Predictions of a model fitted to DFT for known or invented materials (not simulated directly):

We ran ML-r2SCAN+rVV10 on amorphous Sn54Zn23S18Ga5 oxide (remark: a learned potential made the glass) and found that its formation energy E_f is -1.79 eV/atom. When non-crystalline Hf0.6Al0.3Mg0.1O1.5N0.167 is calculated with ML-r2SCAN+rVV10 (remark: a learned potential made the glass), the formation energy E_f is -3.31 eV/atom. We ran ML-r2SCAN+rVV10 on non-crystalline 93SiO2–7BaO (mol%) (remark: a learned potential made the glass) and found that its formation energy E_f is -3.01 eV/atom. We ran ML-r2SCAN+rVV10 on non-crystalline 81HfO2–19P2O5 (mol%) (remark: a learned potential made the glass) and found that its formation energy E_f is -3.31 eV/atom. We ran ML-r2SCAN+rVV10 on amorphous Mg56Sb23Zn15Ga6 oxide (remark: a learned potential made the glass) and found that its formation energy E_f is -2.29 eV/atom. We ran ML-r2SCAN+rVV10 on non-crystalline 84.9SiO2–7.5P2O5–7.5TeO2 (mol%) (remark: a learned potential made the glass) and found that its formation energy E_f is -2.73 eV/atom. We ran ML-DFT (r2SCAN) on a-Ti58W17B12Al13 (remark: a learned potential made the glass) and found that its formation energy E_f is -0.07 eV/atom. We ran ML-r2SCAN+rVV10 on non-crystalline 78.6Y2O3–21.4TiO2 (mol%) (remark: a learned potential made the glass) and found that its formation energy E_f is -3.77 eV/atom.